According to ML-hybrid DFT (HSE06), a (0001)-oriented surface of Ca5RaO6 (space group R-3, #148) (from the bulk band edges) has an ionisation energy of 2.8 eV.

According to ML-hybrid DFT (HSE06), the (1-10) surface of Sr2CaPd3PbO7 (space group P-1) (from the bulk band edges) has an ionisation energy of 4.6 eV.

According to ML-r²SCAN+rVV10, a (31-1)-oriented surface of InSb2Se4Cl (space group C2/m, #12) (from the bulk band edges) has an ionisation energy of 5.8 eV.

According to ML-hybrid DFT (HSE06), a (101)-oriented surface of N2O3 (space group Pbcn, #60) (from the bulk band edges) has an ionisation energy of 8.6 eV.

According to ML-DFT (r2SCAN), a (011)-oriented surface of Sn2As2S6 (space group P21/c, #14) (from the bulk band edges) has an ionisation energy of 5.6 eV.

At the ML-DFT (r2SCAN) level, a (110)-oriented surface of Cu3Be3RbSe5 (space group P42/mnm, #136) (from the bulk band edges) shows an ionisation energy of 4.3 eV.

According to ML-DFT (r2SCAN), a (0001)-oriented surface of RhLiO2 (space group R-3, #148) (from the bulk band edges) has an ionisation energy of 3.0 eV.

At the ML-hybrid DFT (HSE06) level, a (21-30)-oriented surface of TiB3O6 (space group P63/m, #176) (from the bulk band edges) shows an ionisation energy of 6.2 eV.

According to ML-hybrid DFT (HSE06), a (010)-oriented surface of CuPS (space group Pbca, #61) (from the bulk band edges) has an ionisation energy of 5.5 eV.

At the ML-hybrid DFT (HSE06) level, a (011)-oriented surface of AgTb2LiTe4 (space group P1, #1) (from the bulk band edges) (remark: 4f levels left out) shows an ionisation energy of 5.3 eV.

At the ML-hybrid DFT (HSE06) level, a (100)-oriented surface of Ho4Rb4K4S5O5 (space group P43, #78) (from the bulk band edges) (remark: 4f levels left out) shows an ionisation energy of 3.5 eV.

At the ML-hybrid DFT (HSE06) level, a (11-22)-oriented surface of Mo2ScKO8 (space group P-3m1, #164) (from the bulk band edges) shows an ionisation energy of 9.0 eV.

At the ML-r²SCAN+U level, a (110)-oriented surface of NbCrO4 (space group C2/m, #12) (from the bulk band edges) shows an ionisation energy of 6.2 eV.

According to ML-DFT (r2SCAN), a (010)-oriented surface of Gd2Si2O7 (space group C2/m, #12) (from the bulk band edges) has an ionisation energy of 5.1 eV.

According to ML-hybrid DFT (HSE06), a (0001)-oriented surface of Cd3Ag2P10 (space group R3m, #160) (from the bulk band edges) has an ionisation energy of 5.0 eV.

At the ML-hybrid DFT (HSE06) level, the (010) surface of ReTcSe2S2 (space group P-1) (from the bulk band edges) shows an ionisation energy of 5.6 eV.

According to ML-hybrid DFT (HSE06), a (001)-oriented surface of Nb2O5 (space group C2/c, #15) (from the bulk band edges) has an ionisation energy of 9.0 eV.

According to ML-hybrid DFT (HSE06), a (010)-oriented surface of Mn3Bi2O9 (space group Imm2, #44) (from the bulk band edges) has an ionisation energy of 7.0 eV.

According to ML-hybrid DFT (HSE06), a (120)-oriented surface of VCu2CsSe4 (space group Ama2, #40) (from the bulk band edges) has an ionisation energy of 4.8 eV.

At the ML-r²SCAN+rVV10 level, a (001)-oriented surface of HfAuMgAgO4 (space group Pmma, #51) (from the bulk band edges) shows an ionisation energy of 4.8 eV.

At the ML-DFT (r2SCAN) level, the (10-1) surface of FeMo2S4 (space group C2/c) (from the bulk band edges) shows an ionisation energy of 4.8 eV.

At the ML-DFT (r2SCAN) level, the (0001) surface of K2Ge4O7 (space group P-3m1) (from the bulk band edges) shows an ionisation energy of 4.4 eV.

At the ML-r²SCAN+rVV10 level, a (0001)-oriented surface of RhBa8P3Cl4 (space group R-3m, #166) (from the bulk band edges) shows an ionisation energy of 4.0 eV.

At the ML-hybrid DFT (HSE06) level, a (21-1)-oriented surface of Y2SbAsO8 (space group P2/c, #13) (from the bulk band edges) shows an ionisation energy of 8.2 eV.

At the ML-DFT (r2SCAN) level, the (110) surface of AlSe (space group Pnnm) (from the bulk band edges) shows an ionisation energy of 5.7 eV.

At the ML-DFT (r2SCAN) level, the (01-12) surface of Ba3TeO6 (space group R-3) (from the bulk band edges) shows an ionisation energy of 4.3 eV.

At the ML-hybrid DFT (HSE06) level, a (010)-oriented surface of ScKSiO4 (space group Pnma, #62) (from the bulk band edges) shows an ionisation energy of 6.8 eV.

At the ML-DFT (r2SCAN) level, the (010) surface of Ca2TeS (space group Cm) (from the bulk band edges) shows an ionisation energy of 4.8 eV.

According to ML-hybrid DFT (HSE06), a (211)-oriented surface of Si3GeO5 (space group I4/mcm, #140) (from the bulk band edges) has an ionisation energy of 6.2 eV.

According to ML-r²SCAN+U, a (11-20)-oriented surface of NiCa4O6 (space group R-3c, #167) (from the bulk band edges) has an ionisation energy of 4.5 eV.

At the ML-r²SCAN+rVV10 level, a (101)-oriented surface of TlRb4SbCl12 (space group I41/amd, #141) (from the bulk band edges) shows an ionisation energy of 6.7 eV.

At the ML-DFT (r2SCAN) level, a (111)-oriented surface of TlBaSe2F (space group P4/nmm, #129) (from the bulk band edges) shows an ionisation energy of 5.0 eV.